Estimates from a network trained on simulations for known or invented materials:

With ML-DFT (r2SCAN), we obtain for Cs7Cu14Sn2Te3O14 in No. 139 a formation energy of -1.01 eV per atom.

With ML-r2SCAN+rVV10, we obtain for BaCuBr3 in No. 62 a formation energy of -1.64 eV per atom.

With ML-r2SCAN+rVV10 with HSE06 band edges, we obtain for a magnesium-on-lanthanum substitution in La3CuGeSe7 in No. 173 (remark: further charges may be stable) an E(0/-1) - E_VBM of 0.37 eV.

With ML-DFT (r2SCAN), we obtain for the dilute limit of In doping in Ni in No. 225 a heat of solution with respect to the pure elemental solute of 0.38 eV.

With ML-r2SCAN with HSE06 band edges, we obtain for an interstitial hydrogen atom in BF3 in No. 129 (in the growth limit that most favours this defect) (remark: further charges may be stable) an energy of defect formation with the Fermi level at the gap centre of 1.89 eV.

With ML-HSE06 + spin-orbit coupling, we obtain for Al0.6875Ga0.3125N/Cd0.0625Zn0.9375O, pseudomorphic on ZnO(0001) (remark: this method failed a lab check) a conduction-band edge of the second layer above that of the first layer of -1.27 eV.

With ML-r2SCAN+U, we obtain for TaV5P4O25 in No. 75 (remark: without LO-TO splitting) a highest optical phonon frequency at Γ of 1218 cm^-1.

Calculations on the (110) face of HfZrBi2Pb2C2 in No. 225 with ML-DFT (r2SCAN) yield an E_surf of 0.44 J/m2.

With ML-r2SCAN+U and HSE06, we obtain for Sn3O4 in I41/amd a total (electronic + ionic) dielectric constant of 12.1.

Calculations on the neutral phosphorus vacancy in LiPSe3 in No. 12 (phosphorus chemical potential at its upper limit) with ML-DFT (r2SCAN) yield an E_f of 1.73 eV.

With ML-DFT (r2SCAN), we obtain for crystalline PbOsN2/Al2O3 (remark: a learned potential made the glass) an unrelaxed work of separation of 0.92 J/m2.

Calculations on the (10-1) face of PrTa3O9 in No. 11 with ML-DFT (r2SCAN) (remark: 4f levels left out) yield an ionization potential of 6.49 eV.

Calculations on a-Te22.6B8.3Ti3.8O65.3 with ML-DFT (r2SCAN) (remark: a learned potential made the glass) yield a static k value of 18.3.

Calculations on Ba4Pd3In in Pmm2 with ML-r2SCAN, from the Fermi surface yield a mean plasma frequency of 2.56 eV.

With ML-DFT (r2SCAN), we obtain for Zr24Fe2B3Pt14Rh4 in No. 139 an orientation-averaged linear expansion coefficient α(300 K) of 8.3 ×10⁻⁶ K⁻¹.

With ML-DFT (r2SCAN), we obtain for Bi8Ga2FeSi9O36 in No. 115 a formation energy of -2.17 eV per atom.

With ML-DFT (r2SCAN), we obtain for the (100) surface of Bi2ZnS4 in Pnma an ionization potential of 5.73 eV.

Calculations on the (110) face of WSi in No. 129 with ML-DFT (r2SCAN) yield a work function of 4.50 eV.

Calculations on monolayer MoSSe (S side down) on Zr(0001) with ML-r2SCAN+rVV10 with HSE06 band edges (remark: this method failed a lab check) yield an n-type Schottky barrier height of 0.74 eV.

Calculations on the neutral iron vacancy in Zr4FeIr in No. 97 (iron chemical potential at its upper limit) with ML-DFT (r2SCAN) yield an E_f of 1.40 eV.

With ML-r2SCAN+rVV10, we obtain for Pt(100)/1L BiOI an unrelaxed work of separation W_sep of 0.97 J/m2.

Calculations on β-Ga2O3/β-Al1.25In0.5Ga0.25O3, pseudomorphic on β-Al0.25In0.5Ga1.25O3(001) with an ML model of a dielectric-dependent hybrid + spin-orbit coupling (remark: this method failed a lab check) yield a valence-band edge of the first layer above that of the second layer of 0.23 eV.

Calculations on a-Al19.8Si16.9Sr5.5O35.2N22.5 with ML-hybrid DFT (HSE06) (remark: a learned potential made the glass) yield an estimated bandgap energy with band tails included of 4.13 eV.

Calculations on the (20-1) face of Be3CoRh4 in No. 1 with ML-DFT (r2SCAN) yield an E_surf of 2.40 J/m2.

Calculations on Li3Mn3O8 in R-3m with ML-DFT (r2SCAN) yield an estimated band gap Eg of 0.00 eV.

Calculations on SrHfO3(010) on a CuInSe2(110) substrate with ML-r2SCAN+rVV10 with HSE06 band edges yield a valence-band edge of the film above that of the substrate of -2.50 eV.

Calculations on the neutral germanium vacancy in Ca2ZnGe2OS6 in No. 113 (germanium chemical potential at its upper limit) with ML-DFT (r2SCAN) yield an E_f of 3.34 eV.

With ML-r2SCAN+rVV10, we obtain for Cr(110) bonded to CeO2(111) (fluorite type) (remark: this method failed a lab check) a work of separation W_sep of 2.57 J/m2.

With ML-DFT (r2SCAN), we obtain for Zr5Si2Bi in No. 140 a formation energy of -0.75 eV per atom.

Calculations on Sn4Se4Br in I4/m with ML-r2SCAN+rVV10 yield a formation energy of -0.45 eV per atom.

With ML-r2SCAN+rVV10, we obtain for a film of CsS(010) on Ag2CdZrS4(001) [I-42m] (remark: this method failed a lab check) a work of separation W_sep of 0.55 J/m2.

Calculations on Mg4MnZnTe6 in No. 71 with ML-r2SCAN+rVV10 (remark: without LO-TO splitting) yield a highest optical phonon frequency at Γ of 237 cm^-1.